Estimated by a model fitted to DFT

hexagonal NdGa$_{2}$ (10$\bar{1}$2) on top of tetragonal Sn (110)
functional: ML-predicted r2SCAN+rVV10
work of interfacial separation: 1.89 J/m^2

cubic LaRu$_{2}$ (100) on top of tetragonal MnIr (112)
functional: ML-predicted r2SCAN+rVV10
work of interfacial separation: 4.2 J/m^2